Approximate values: calculated results with some random noise added.

For the O(N)-Si(N) complex in beta-Si3N4 (remark: the host may rearrange around O_N(0)), the complex binding energy for neutral defects (positive means attraction) expected from approximate HSE is about 2.18 eV.
We report the approximate HSE complex binding energy for neutral defects (positive means attraction) for S on N's site next to a vacancy of Al in wurtzite AlN (P63mc) (remark: S_N–v_Al can rearrange into a lower defect; v_Al can rearrange into a lower defect) as about 5.41 eV.
As for the W(Hf)-V(O) complex in HfZrO4 (Pc, ordered alloy structure), the complex binding energy for neutral defects (positive means attraction) with approximate HSE comes out at about 0.2 eV.
The approximate HSE result for the complex binding energy for neutral defects (positive means attraction) of the As(Si)-B(Si) complex in zinc-blende SiGe (ordered alloy structure) (remark: As_Si–B_Si(0) can rearrange into a lower defect; B_Si(-1) can rearrange into a lower defect) is 1.7 eV.
Q: What is the approximate HSE complex binding energy for neutral defects (positive means attraction) for the Cd(Ga)-Ga(i) complex in α-GaN? A: about 3.91 eV.
Result for the F(O)-Ga(Zn) complex in zincite (ZnO), approximate HSE level, complex binding energy for neutral defects (positive means attraction): -0.54 eV.
The short answer is that the approximate HSE complex binding energy for neutral defects (positive means attraction) for the B(C)-V(C) complex in 3C-SiC is about 2.2 eV.
Q: What is the approximate HSE complex binding energy for neutral defects (positive means attraction) for C on N's site next to Ga on Al's site in wurtzite AlN (P63mc)? A: 0.16 eV.
Approximate HSE puts the complex binding energy for neutral defects (positive means attraction) for the Si(C)-Ti(Si) complex in 4H-SiC at 0.3 eV.
What does approximate HSE give for the complex binding energy for neutral defects (positive means attraction) of Hf on La's site next to Si on La's site in hexagonal La2O3 (P-3m1) (remark: the host may rearrange around Hf_La–Si_La(0); a level of Hf_La(0) may be missing)? 1.4 eV.
Modelling the Si(Hf)-Y(Hf) complex in HfSiO4 (I4_1/amd) with approximate HSE, one finds that the complex binding energy for neutral defects (positive means attraction) is 0.93 eV.
For Ga on Sb's site next to Si on Sb's site in zinc-blende GaSb (F-43m) (remark: Ga_Sb(0) may not be converged), we find the approximate HSE complex binding energy for neutral defects (positive means attraction) to be about -0.16 eV.
The value we adopt for the approximate HSE complex binding energy for neutral defects (positive means attraction) of the Sc(Ti)-V(O) complex in tetragonal SrTiO3 (remark: sensitive to the host's soft mode; the perfect host can distort, which the reference lacks) is 2.66 eV.
[approximate HSE] The complex binding energy for neutral defects (positive means attraction) for the Ge(Ga)-O(i) complex in beta-Ga2O3 (C2/m) is 1.50 eV.
